Estimates, from a fitted model

Columns: ML-estimated lattice contribution to the thermal conductivity [W/(m K)]; ML-estimated melting point [K]; ML-estimated highest phonon frequency [cm-1]; ML-estimated atomic volume [Å³]; ML-estimated modulus of rigidity [GPa]
RuGe₀.₀₉Sb₂Te₀.₉₁ 1.4 1197 235 24.0 40
ReSeTe 10 1631 285 22.5 45
Sm₀.₉₄Ba₀.₀₆Co₁.₈P₂ 7.1 1741 376 15.10 77
Mn2VGa0.94Si0.06 12 1525 302 13.60 72
Ag₂Ga₄Mg₂Se₉ 1.8 1204 304 24.7 19
Bi₀.₆₄₂₆Ge₁.₄₉₉₄Pb₀.₂₂₅Sb₁.₉₉₈Te₄.₆₄₄ 0.44 789 178 30.1 19
Bi₀.₉P₀.₁ 1.4 542 180 33.0 13
BaNi₂Sb₂ 2.4 1369 206 22.6 25
RuGe0.26Sb2Te0.74 1.6 1216 243 23.4 47
AlAuCo₂ 9 1449 298 13.02 65
NdRh0.2Ir0.8Ge (Pnma) 2.6 1832 236 19.80 49
Cu₂GeMnO₄ (I-42m) 3.0 1281 717 12.19 33
NbZn2Sb2 2.5 1176 270 21.3 45
Nd0.2Ce0.8CuNi4 (P6/mmm) 5.8 1460 312 13.90 60
GaSi 5.8 711 380 19.12 47
SiOs2Mo (Fm-3m) 7.7 2354 334 13.68 140